A fitted model's guesses for real and hypothetical materials:

ML-r²SCAN run on MgReRhSi in F-43m finished: shear modulus G = 60 GPa
ML-r²SCAN run on TlCd2GaPd3Pt2 in Pmm2 finished: shear modulus G = 35.3 GPa
ML-r²SCAN+rVV10 run on Eu3Al2As4 in C2/c finished: shear modulus G = 33.1 GPa
ML-r²SCAN run on Ba3Si2P12Pd4 in Pmmn finished: shear modulus G = 41.4 GPa
ML-r²SCAN run on La4NiAg in P21/m finished: shear modulus G = 11.7 GPa
ML-r²SCAN run on CrV2Te4 in Cm finished: shear modulus G = 32.2 GPa
ML-r²SCAN run on Y8GePd7 in C2 finished: shear modulus G = 25.2 GPa
ML-r²SCAN run on Sc2AsP in P63/mmc finished: shear modulus G = 64 GPa